Estimated by a model fitted to DFT

According to ML-estimated r²SCAN+rVV10, an orthorhombic SrSn (010)/cubic RhSi (110) junction has a work of separation per unit area of 1.51 J m⁻². At the ML-estimated r²SCAN+rVV10 level, a tetragonal NbAs (001)/cubic OsSi (110) junction (remark: this method failed a lab check: work of separation) shows a work of separation per unit area of 4.61 J m⁻². At the ML-estimated r²SCAN+rVV10 level, a tetragonal TiAlN2 (110) [rock salt (100)]/cubic PbTiO3 (110) junction (remark: this method failed a lab check: work of separation) shows a work of separation per unit area of 1.57 J m⁻². At the ML-estimated r²SCAN+rVV10 level, the WB (112)/Pb (111) interface (remark: this method has passed no lab check, and failed one on pairs that react) shows an interface separation energy of 1.55 J m⁻².